CsLaV2Cl8 in R-3 by ML-r2SCAN with spin–orbit coupling → hole-band spin splitting 0.00 meV
C9H12N8 in P-1 by ML-r2SCAN with spin–orbit coupling → hole-band spin splitting 0.00 meV
TlGaCr2O8 in P-3m1 by ML-r2SCAN with spin–orbit coupling → hole-band spin splitting 0.00 meV
BaBi2O6 in P-31m by ML-r2SCAN with spin–orbit coupling → hole-band spin splitting 0.00 meV
ordered Rb0.25Na0.75CdF3 in P-1 by ML-r2SCAN with spin–orbit coupling → hole-band spin splitting 0.00 meV
TlInThBr6 in P-31c by ML-r2SCAN with spin–orbit coupling → hole-band spin splitting 0.00 meV
C14H14O6 in P-1 by ML-r2SCAN with spin–orbit coupling → hole-band spin splitting 0.00 meV
Ba6As3Br2F in P-3m1 by ML-r2SCAN with spin–orbit coupling → hole-band spin splitting 0.00 meV
Sr4Ti3Te10 in P-4c2 by ML-r2SCAN with spin–orbit coupling → hole-band spin splitting 0.08 meV
Cs3La2YO6 in C2/m by ML-r2SCAN with spin–orbit coupling → hole-band spin splitting 0.00 meV
C12H16O7 in P-1 by ML-r2SCAN with spin–orbit coupling → hole-band spin splitting 0.00 meV
BaLa2O4 in C2/c by ML-r2SCAN with spin–orbit coupling → hole-band spin splitting 0.00 meV
SrIn2F6 in C2/c by ML-r2SCAN with spin–orbit coupling → hole-band spin splitting 0.00 meV
Ge15H30C15Cl6O2 in P-4 by ML-r2SCAN with spin–orbit coupling → hole-band spin splitting 0.03 meV
Ba3Sn2As4 in C2/c by ML-r2SCAN with spin–orbit coupling → hole-band spin splitting 0.00 meV
SmAg2H2F4 in P1 by ML-r2SCAN with spin–orbit coupling → hole-band spin splitting 19.50 meV
Ta3SeIBr6 in P3m1 by ML-r2SCAN with spin–orbit coupling → hole-band spin splitting 17.31 meV
NaTaS3 in R-3 by ML-r2SCAN with spin–orbit coupling → hole-band spin splitting 0.00 meV
La2NiSnO6 in P21/c by ML-r2SCAN with spin–orbit coupling → hole-band spin splitting 0.00 meV
C9H9NO2S in P-1 by ML-r2SCAN with spin–orbit coupling → hole-band spin splitting 0.00 meV
N19H13ClO2 in P21 by ML-r2SCAN with spin–orbit coupling → hole-band spin splitting 0.02 meV
Zn3In2O5(OH)4 in P31m by ML-r2SCAN with spin–orbit coupling → hole-band spin splitting 0.03 meV
Y3Zn2BiTe8 in Cmc21 by ML-r2SCAN with spin–orbit coupling → hole-band spin splitting 6.02 meV
C12H19IOZn in P-1 by ML-r2SCAN with spin–orbit coupling → hole-band spin splitting 0.00 meV
KHgBe3F9 in P-6c2 by ML-r2SCAN with spin–orbit coupling → hole-band spin splitting 1.50 meV
Zn3MoO6 in R3 by ML-r2SCAN with spin–orbit coupling → hole-band spin splitting 13.98 meV
CaCeGeO5 in C2/c by ML-r2SCAN with spin–orbit coupling → hole-band spin splitting 0.00 meV
FrCdAsIBr3 in P-1 by ML-r2SCAN with spin–orbit coupling → hole-band spin splitting 0.00 meV
Mg2ZrF8 in C2/m by ML-r2SCAN with spin–orbit coupling → hole-band spin splitting 0.00 meV
RbAgPdF6 in P312 by ML-r2SCAN with spin–orbit coupling → hole-band spin splitting 37.98 meV
C16H15N2O3P in P-1 by ML-r2SCAN with spin–orbit coupling → hole-band spin splitting 0.00 meV
LiPF6 in R-3 by ML-r2SCAN with spin–orbit coupling → hole-band spin splitting 0.00 meV